Output of a DFT surrogate for materials that may not exist (not calculations).

Calculations on amorphous La56Hf44 oxynitride with 39% N with ML-r2SCAN+rVV10 (remark: a learned potential made the glass) yield a Young's modulus of 96 GPa.

With ML-r2SCAN+rVV10, we obtain for amorphous Al0.74Mg0.26O1.37 (remark: a learned potential made the glass) a Young's modulus of 143 GPa.

Calculations on amorphous Se0.51In0.49 with ML-r2SCAN+rVV10 (remark: a learned potential made the glass) yield a Young's modulus of 38.8 GPa.

Calculations on amorphous Al66La15Si12Hf7 oxynitride with 17% N with ML-r2SCAN+rVV10 (remark: a learned potential made the glass) yield a Young's modulus of 132 GPa.